Estimates from a network trained on simulations for known or invented materials:

1. Mg2Pd4InY [P1, No. 1], (1-10) facet: ML-BEEF-vdW, on RPBE's structures BEEF-vdW-computed energy of adsorption for CO -0.97 eV
2. Gd2Ni2Al [Immm, No. 71], (103) facet: ML-RPBE Ead of H using RPBE -0.54 eV
3. RbTa3O8 [Pnma, No. 62], (001) facet: an ML model of the study of adsorption in HSE06 (starting from r²SCAN's structures) ΔE_ads(OH) at the HSE06 level 2.42 eV
4. YAg5As [P4/mmm, No. 123], (001) facet: ML-r2SCAN adsorption energy E_ads of H at the r2SCAN level 0.00 eV
5. La6Pd5 [I4/mmm], (001) surface: an ML model of the study of adsorption in HSE06+D4 (starting from r²SCAN's structures) HSE06-D4 adsorption energy of OH -2.24 eV
6. Ta3Pt3WSe6S8 [P312, No. 149], (0001) facet: ML-RPBE Ead of C using RPBE 4.58 eV
7. Sn5Te4 [P-43m, No. 215], (310) facet: an ML model of the study of adsorption in HSE06+D4 (starting from r²SCAN's structures) energy change on hydrogen adsorption using the HSE06 hybrid functional with Grimme's D4 dispersion 0.27 eV
8. NaAgSn4Bi2Se4S4 [R-3m, No. 166], (0001) facet: an ML model of the study of adsorption in HSE06+D4 (starting from r²SCAN's structures) HSE06-D4 adsorption energy of CO -0.40 eV